{"formula": "Al0.1875Ga0.8125As0.75P0.25/Al0.375In0.625P interface, (001) orientation, at the in-plane lattice constant of GaAs0.625P0.375", "xc": "ML-HSE06+SOC", "remark": "this method failed a lab check", "valence-band offset (Al0.1875Ga0.8125As0.75P0.25 minus In0.625Al0.375P) [eV]": 0.4}